Task: estimate the ML-r²SCAN+rVV10 shifted to the HSE06 gap result for orthorhombic MgYInTe$_{3}$ (Cmcm, #63).
Answer: estimated energy difference ΔE (absorption onset minus band gap) 0.487 eV

Task: estimate the ML-r²SCAN+rVV10 shifted to the HSE06 gap result for monoclinic Mg$_{2}$GeSe$_{2}$S$_{2}$ (P2$_{1}$/m, #11).
Answer: estimated energy difference ΔE (absorption onset minus band gap) 0.500 eV

Task: estimate the ML-r²SCAN shifted to the HSE06 gap + SOC result for rhombohedral RbBiZn$_{2}$F$_{8}$ (R32, #155).
Answer: estimated energy difference ΔE (absorption onset minus band gap) 0.150 eV

Q: What does ML-r²SCAN shifted to the HSE06 gap + SOC give for triclinic K$_{2}$Rb$_{4}$La$_{3}$Bi$_{3}$S$_{12}$ (P$\bar{1}$, #2)?
A: The estimated energy difference ΔE (absorption onset minus band gap) is 0.123 eV.